Estimates, from a fitted model

ZnFeMoO5 | ML-estimated C33 | 164 GPa